Machine-learning estimates, not calculations

At the ML-estimated DFT-HSE06 level, K on Si's site next to Sc on Si's site in beta-Si3N4 [P63/m] shows a binding energy (positive if they attract) (between neutral defects) of 1.49 eV. According to ML-DFT-HSE06, the copper–iodine complex (CuGa–IN) in wurtzite gallium nitride [#186] has a binding energy (positive if they attract) (Cu_Ga(-2) + I_N(+2) → Cu_Ga–I_N(0)) of 2.83 eV. According to ML-DFT-HSE06, interstitial Be next to interstitial Co in zinc-blende SiGe [F-43m] (an ordered alloy) has a binding energy (positive if they attract) (Be_i(0) + Co_i(0) → Be_i–Co_i(0)) of 0.47 eV. According to estimated DFT-HSE06, the calcium–tantalum complex (CaAl–TaAl) in alpha-aluminum oxide has a binding energy (positive if they attract) (Fermi level at the conduction band's bottom) of -0.52 eV. At the ML-predicted DFT-HSE06 level, K on Al's site next to P on N's site in wurtzite AlN [P63mc] shows a binding energy (positive if they attract) (Fermi level at the valence band's top) of 3.53 eV. According to estimated DFT-HSE06, the zinc–zirconium complex (Zn_Hf–Zr_i) in monoclinic HZO [#7] (ordered alloy) has a binding energy (positive if they attract) (Zn_Hf(-2) + Zr_i(-2) → Zn_Hf–Zr_i(-4)) of 0.83 eV. At the ML-estimated DFT-HSE06 level, the carbon–phosphorus complex (CHf–PHf) in baddeleyite-type hafnia shows a binding energy (positive if they attract) (C_Hf(-2) + P_Hf(-1) → C_Hf–P_Hf(-3)) of 1.47 eV. According to ML-predicted DFT-HSE06, Al on Zn's site next to Ta on Zn's site in zinc-blende ZnS [F-43m] has a binding energy (positive if they attract) (Al_Zn(+1) + Ta_Zn(0) → Al_Zn–Ta_Zn(+1)) of 0.12 eV. According to surrogate DFT-HSE06, the arsenic–carbon complex (As_O–C_i) in rhombohedral perovskite LAO has a binding energy (positive if they attract) (between neutral defects) of 1.7 eV. At the ML-DFT-HSE06 level, the tin–nitrogen complex (Sn_Ga–N_i) in beta-gallium(III) oxide [#12] shows a binding energy (positive if they attract) (Sn_Ga(+1) + N_i(+1) → Sn_Ga–N_i(+2)) of -0.51 eV. At the ML-predicted DFT-HSE06 level, the iron–tellurium complex (FeIn–TeO) in bixbyite indium(III) oxide shows a binding energy (positive if they attract) (Fe_In(0) + Te_O(0) → Fe_In–Te_O(0)) of 0.62 eV. At the surrogate DFT-HSE06 level, the nitrogen–oxygen complex (N_O–O_i) in alpha-quartz silica shows a binding energy (positive if they attract) (N_O(+1) + O_i(+1) → N_O–O_i(+2)) of 1.85 eV. At the ML-DFT-HSE06 level, the chromium–iron complex (Cr_i–Fe_i) in diamond cubic silicon shows a binding energy (positive if they attract) (Cr_i(0) + Fe_i(0) → Cr_i–Fe_i(0)) of 0.56 eV. According to estimated DFT-HSE06, the nickel–cobalt complex (Ni_Zn–Co_i) in wurtzite zinc oxide has a binding energy (positive if they attract) (Fermi level at mid-gap) of 0.17 eV. At the surrogate DFT-HSE06 level, the nitrogen–tellurium complex (NC–TeC) in 4H-silicon carbide shows a binding energy (positive if they attract) (N_C(+1) + Te_C(0) + e⁻ → N_C–Te_C(0)) of 0.52 eV.